ML-DFT-r2SCAN gives the Nb$_{3}$Ag/a-Al$_{2}$O$_{3}$ interface, with 7 interfacial O atoms per nm² (remark: a learned potential made the glass) a rigid work of separation of 2.09 J/m². ML-r2SCAN+rVV10 predicts that amorphous Se71La17Ca12 oxide (remark: a learned potential made the glass) has a modulus of elasticity of 41.5 GPa. ML-r2SCAN+rVV10 gives GeSiAs$_{2}$ (P$\bar{3}$) a modulus of rigidity of 19.0 GPa. ML-DFT-r2SCAN predicts that Y$_{3}$ZnPdS$_{3}$F$_{9}$ (P$\bar{1}$) (remark: without LO-TO splitting) has an ω$_{max}$(Γ) of 546 1/cm. ML-r2SCAN with hybrid band edges gives 4H-SiC covered by a-Zr$_{0.9}$Si$_{0.1}$O$_{1.71}$N$_{0.19}$ (remark: a learned potential made the glass; this method failed a lab check) a conduction band offset (barrier for electrons) of 0.26 eV. ML-r2SCAN+rVV10 with HSE06 band edges predicts that Ru$_{2}$B$_{3}$(10$\bar{1}$2) [P6$_{3}$/mmc]/FeGa$_{3}$(111) [P4$_{2}$/mnm], fit 2 (remark: this method failed a lab check) has a Schottky barrier Φ$_{n}$ of 0.31 eV. ML-r2SCAN with HSE06 band edges predicts that a Ca$_{2}$In/Si(111) stack (remark: this method failed a lab check) has a Schottky barrier Φ$_{n}$ of 0.45 eV. ML-DFT-r2SCAN gives an amorphous SiO$_{2}$–HfO$_{2}$ dielectric stack incorporating a layer of Al–Zr–O with cation fractions of 50% Al and 50% Zr (remark: a learned potential made the glass; this method failed a lab check; the HfO2 is largely crystalline) a V$_{th}$ shift of 0.038 V. ML-r2SCAN+rVV10 with HSE06 band edges gives WN(0001) [P$\bar{6}$m2]/AlInN$_{2}$(010) [Pmc2$_{1}$] [wurtzite (10-10)] (remark: this method failed a lab check) a Schottky barrier Φ$_{n}$ of 0.43 eV. ML-DFT-r2SCAN gives LiInRu$_{4}$Ga$_{2}$ (100) (P4/mmm) a surface formation energy of 1.68 J/m². ML-r2SCAN+rVV10 gives the BiOBr monolayer/Al(110) interface an unrelaxed W$_{sep}$ of 0.31 J/m². ML-r2SCAN+rVV10 predicts that C$_{18}$H$_{14}$ClS$_{3}$Se$_{3}$ (P$\bar{1}$) has a formation energy per atom of 0.03 eV per atom.